All results below come from a machine-learned surrogate that estimates what the named method would give; none is a calculation or measurement. Some random noise has been added.

The estimated HSE result for the neutral-interstitial binding energy of Pt at an interstitial site bound to a cluster of three B substituted next to a vacancy in diamond-cubic Ge (Fd-3m) is 4.2 eV.
Our estimated HSE estimate of the binding energy of the added interstitial for a vacancy decorated with four P on adjacent substitutional sites in Si-I with a single Co interstitial attached (remark: all defects neutral) is about 3.2 eV.
The estimated HSE functional places the total binding energy (neutral cluster relative to all its separate neutral parts, positive if bound) for the vacancy-centred Se2GeV cluster in Si at 6.12 eV.
In estimated HSE, the E_bind (neutral defects, energy released on pairing) associated with an Ag interstitial complexed with a Zr interstitial (Agᵢ–Zrᵢ) in zinc-blende SiGe (alloy in an ordered configuration) is 1.0 eV.
Using estimated HSE, we find that the pairing energy (neutral pair from neutral constituents, energy cost of separating the pair) for a pair made of a substitutional La atom and interstitial Ni in α-Ge is about 1.84 eV.
Turning to the vanadium interstitial bound to a complex of one vacancy and four B on adjoining lattice sites in α-germanium, the estimated HSE interstitial binding energy (relative to the existing neutral cluster and a distant neutral interstitial, positive if bound) amounts to about 4.0 eV.
For the interstitial-to-cluster binding energy for a monovacancy with two Se substituted in its first shell in silicon-I after capturing interstitial Ni (remark: all defects neutral), the estimated HSE value is 2.2 eV.
For interstitial vanadium bound to a complex of one vacancy and two Mg on adjoining lattice sites in α-germanium, estimated HSE gives the neutral-interstitial binding energy as 2.3 eV.
Modelling Cl in an interstitial position paired with Pt in an interstitial position in Si-I with estimated HSE, one finds that the association energy (neutral pair from neutral constituents, positive means attraction) is about 0.7 eV.
Evaluating the trapping energy (energy released when the neutral cluster binds one more neutral interstitial) for an interstitial Mo atom bound to the SiV complex in diamond-cubic Ge with estimated HSE gives 3.7 eV.
Within estimated HSE, the binding energy (positive if they attract) (between neutral defects) for a copper–aluminum defect pair (Cu_Si–Al_i) in zinc blende Si0.5Ge0.5 (chemically ordered alloy) comes to 2.77 eV.
With the estimated HSE functional, the pair binding energy (energy released on pairing) for neutral defects for a carbon–silver defect pair (CSi–AgSi) in Si-I works out to about 0.5 eV.
Checked the estimated HSE trapping energy (energy released when the neutral cluster binds one more neutral interstitial) for the defect in diamond-cubic Ge (Fd-3m) made by adding Cu at an interstitial site to the vacancy-dopant cluster S3V and got 2.1 eV.
